Learned estimates of DFT results for materials that may not exist (not first-principles results)

We ran ML-r²SCAN+rVV10 on Tb₃Se₂ (space group #123) (remark: 4f levels left out) and found that its predicted band gap is 0.00 eV.